Estimates for ideal, clean interfaces

Zr$_5$Al$_3$C(10$\bar{1}$0) on top of AlGaAs$_2$(100) [zincblende (110)] by estimated r2SCAN+rVV10 (remark: this method failed a lab check: work of separation) → W$_{sep}$ 2.1 J m-2
Zr$_3$Te(110) on top of Os(10$\bar{1}$0) by estimated r2SCAN+rVV10 → W$_{sep}$ 5.4 J m-2
P63/mmc Pm(0001) on P21/m Pt6Si5(001) by estimated r2SCAN+rVV10 → W$_{sep}$ 4 J m-2
Sn(110) on top of NbB$_2$(0001) by estimated r2SCAN+rVV10 → W$_{sep}$ 3.4 J m-2